rhombohedral Ge₂S₆Sr₃ (R3̄c) by ML-HSE -> predicted VBM–CBM gap 3.31 eV
monolayer WSe2 on Mo(111) by ML-r2SCAN+rVV10 with HSE06 band edges (remark: this method failed a lab check) -> Ec − EF at the interface 0.68 eV
tetragonal HRu₂Zr₃ (P4/mmm) by ML-r²SCAN -> plasma energy 4.02 eV
orthorhombic CrCs₂O₁₂Te₃ (Fdd2) by ML-r2SCAN+U -> electron band mass 2.29 m_0
monoclinic Ga₂Se₅Sn₂ (C2/m) by ML-r2SCAN+rVV10 (remark: without LO-TO splitting) -> highest Γ-point phonon frequency 270 cm⁻¹
trigonal CoMn₂O₆Rb (P3̄1m), (202̄1) surface by ML-r2SCAN+U -> ionization potential (IP) 4.80 eV
amorphous Ti74H13C13 at 1.839 g/cm³ by ML-r2SCAN+rVV10 (remark: a learned potential made the glass) -> formation energy relative to the pure elements -0.16 eV per atom
tetragonal Ca₂MgPd₂ (P4/mbm), (201) surface by ML-RPBE -> H adsorption energy (RPBE) -0.35 eV
monoclinic La₂O₆W (C2/c) by ML-r²SCAN -> electron band mass 6.4 m_0
a-Si₀.₇₁Y₀.₁₉Ta₀.₁Ox by ML-r²SCAN (remark: a learned potential made the glass) -> predicted electronic gap counting tail states 4.28 eV
Er2Ge5Sb6O25 (P41212) by ML-r²SCAN -> low-frequency dielectric constant 16.8
a-Si-B-Y-O-N (cation ratio Si:B:Y = 73:19:8, N/(N+O) = 0.64) by ML-r2SCAN+rVV10 (remark: a learned potential made the glass) -> formation energy relative to the pure elements -1.70 eV per atom
WSi₂(110) contact to monolayer ZrS₂ by ML-r2SCAN+rVV10 with HSE06 band edges (remark: this method failed a lab check) -> Ec − EF at the interface 0.38 eV
interface of AlAs₁₋ₓPₓ (x = 0.4375) with InₓGa₁₋ₓP (x = 0.5625) (substrate: GaAs(001)) by ML-HSE06 + SOC (remark: this method failed a lab check) -> valence band offset Ev(AlAs₀.₅₆₂₅P₀.₄₃₇₅) − Ev(In₀.₅₆₂₅Ga₀.₄₃₇₅P) -0.25 eV
B-terminated VB₂(0001) covered by Rh(001) by ML-r2SCAN+rVV10 (remark: this method failed a lab check) -> interfacial cleavage energy 5.20 J/m^2
ZrRu/ZnO(101̄0) stack by ML-r2SCAN with HSE06 band edges (remark: this method failed a lab check) -> Ec − EF at the interface -0.22 eV
amorphous As38Te48S14 by an ML model of a learned potential -> mass per unit volume 4.98 g/cm3
monoclinic Cs₂GeI₆Sn (P2/m) by ML-r2SCAN+rVV10 -> valence-band hole effective mass 0.197 m_0
cubic CsRbTe (F4̄3m) by ML-r2SCAN+rVV10 -> electron band mass 0.30 m_0
monoclinic CdO₆Pb₂U (P2₁/c) by ML-r²SCAN -> valence-band hole effective mass 1.53 m_0
cubic F₆ScY (Fm3̄m) by ML-r²SCAN (remark: without LO-TO splitting) -> highest Γ-point phonon frequency 611 cm⁻¹
Ir (Fm-3m), dilute Mn solute by ML-r²SCAN -> enthalpy of solution from the pure element -0.92 eV
trigonal Ca₂InO₆Ta (P3) by ML-r²SCAN -> low-frequency dielectric constant 19.4
rhombohedral La₈P₃SSe₄ (R3̄m) by ML-r2SCAN+rVV10 -> predicted VBM–CBM gap 0.00 eV